Estimated by a model fitted to DFT

{"compound": "HfO2", "space_group": "Pca21", "system": "Si_Hf–W_Hf complex", "method": "estimated DFT-HSE06", "complex binding energy for (Si_Hf–W_Hf)⁻⁵ from Si_Hf⁻² + W_Hf⁻³ (isolated defects minus complex) [eV]": -0.41}
{"compound": "hexagonal GaN", "system": "K_Ga–Mg_Ga complex", "method": "ML-predicted DFT-HSE06", "complex binding energy for (K_Ga–Mg_Ga)⁻² from K_Ga⁻¹ + Mg_Ga⁻¹ (isolated defects minus complex) [eV]": -0.07}
{"compound": "monoclinic ZrO2", "space_group": "P21/c", "system": "vacancy of O next to interstitial Ni", "method": "estimated DFT-HSE06", "complex binding energy for (V_O–Ni_i)⁺³ from V_O⁺² + Ni_i⁺¹ (isolated defects minus complex) [eV]": 0.08}
{"compound": "diamond cubic Si", "system": "Bi_Si–Fe_i complex", "method": "ML-estimated DFT-HSE06", "complex binding energy for (Bi_Si–Fe_i)⁺¹ from Bi_Si⁺¹ + Fe_i⁰ (isolated defects minus complex) [eV]": 0.03}
{"compound": "cubic BAs", "system": "Cd_B–Ti_B complex", "method": "surrogate DFT-HSE06", "complex binding energy for Fermi energy at the valence band edge (isolated defects minus complex) [eV]": 0.17}
{"compound": "alpha-quartz SiO2", "system": "Cu_Si–O_i complex", "method": "ML-DFT-HSE06", "remark": "shallow levels aren't counted", "transition level ε(-3/-5) measured from the VBM [eV]": 5.99}
{"compound": "hexagonal BN", "space_group": "P63/mmc", "system": "interstitial Re (Re_i) diffusion, +2 charge state", "method": "ML-estimated DFT-r2SCAN", "migration barrier [eV]": 0.54}
{"compound": "antiferrodistortive SrTiO3", "system": "Fe_Sr–Fe_Sr complex", "method": "estimated DFT-HSE06", "remark": "shallow levels aren't counted", "transition level ε(+2/+1) measured from the VBM [eV]": 1.52}
{"compound": "beta-Ga2O3", "space_group": "C2/m", "system": "Cu_Ga–Ti_Ga complex", "method": "estimated DFT-HSE06", "remark": "shallow levels aren't counted", "transition level ε(0/-1) measured from the VBM [eV]": 2.37}
{"compound": "zinc-blende GaAs", "space_group": "F-43m", "system": "interstitial C (C_i) diffusion, -2 charge state", "method": "ML-predicted DFT-r2SCAN", "migration barrier [eV]": 1.21}
{"compound": "zinc-blende AlAs", "system": "Be_i–Mn_i complex", "method": "ML-DFT-HSE06", "complex binding energy for (Be_i–Mn_i)⁰ from Be_i⁰ + Mn_i⁰ (isolated defects minus complex) [eV]": 0.63}
{"compound": "zinc-blende InP", "space_group": "F-43m", "system": "As on In's site next to As on In's site", "method": "surrogate DFT-HSE06", "complex binding energy for (As_In–As_In)⁺¹ from As_In⁰ + As_In⁺¹ (isolated defects minus complex) [eV]": 0.36}
{"compound": "rutile TiO2", "space_group": "P42/mnm", "system": "Mn on Ti's site next to interstitial Li", "method": "ML-estimated DFT-HSE06", "complex binding energy for neutral defects (isolated defects minus complex) [eV]": 1.76}
{"compound": "wurtzite AlN", "system": "C_Al–O_i complex", "method": "ML-estimated DFT-HSE06", "complex binding energy for (C_Al–O_i)⁻³ from C_Al⁻¹ + O_i⁻² (isolated defects minus complex) [eV]": 0.91}
{"compound": "α-Al2O3", "system": "Be_Al–S_O complex", "method": "estimated DFT-HSE06", "remark": "shallow levels aren't counted", "transition level ε(+5/+3) measured down from the CBM [eV]": 7.7}
{"compound": "InGaZnO4", "space_group": "P2/m", "system": "Ca_Zn–Si_Ga complex, ordered alloy structure", "method": "ML-estimated DFT-HSE06", "complex binding energy for neutral defects (isolated defects minus complex) [eV]": 0.14}